Properties predicted by machine learning for possibly hypothetical materials (not simulated directly).

Task: estimate the ML-DFT (r2SCAN) result for UTc₂Cu [I4/mmm].
Answer: estimated band gap 0.00 eV

Task: estimate the ML-r2SCAN+rVV10 result for WSi₂ (001) on top of SnWO₄ (010) (remark: this method failed a lab check).
Answer: work of separation 0.92 J/m²

Q: What does ML-r2SCAN+rVV10 give for Ge₃As₂Se₃ [P1] (remark: without LO-TO splitting)?
A: The top optical phonon is 305 cm-1.

Task: estimate the ML-DFT (r2SCAN) result for a dilute V solute in Co [P63/mmc].
Answer: heat of solution from its element -0.38 eV

Task: estimate the ML-hybrid DFT (HSE06) result for Ac₃NSe₃ [Pnma].
Answer: estimated band gap 1.96 eV

Task: estimate the ML model of the study of a defect (r2SCAN, against HSE06's band edges) result for the Hᵢ defect in strontium orthoborate [Pnnm] (remark: further charges may be stable).
Answer: defect's formation energy in mid-gap, under the growth that favours it 1.41 eV

Task: estimate the ML-r2SCAN on a learned potential's paths result for vacancy-mediated Lu self-diffusion in Lu₂Te₃CO₁₁ [P4₂/nmc] (ion charge: 3, path: the easiest).
Answer: migration barrier 2.40 eV

Task: estimate the ML-DFT (r2SCAN) result for amorphous boron indium oxynitride (B₀.₇₉In₀.₂₁O₀.₄₃₅N₀.₇₁) (remark: a learned potential made the glass).
Answer: static dielectric constant 8.4